Surrogate-model predictions

[ML-HSE06] zircon, ZrSiO4, Ta-on-Si substitution directly beside an interstitial Li atom (remark: shallow levels aren't counted): +2/0 level, VBM-referenced = 4.85 eV
[surrogate HSE06] θ-Al2O3, Ge on the Al site next to a Zr_Al substitution (remark: shallow levels aren't counted): E(-1/-2) − E_VBM = 6.19 eV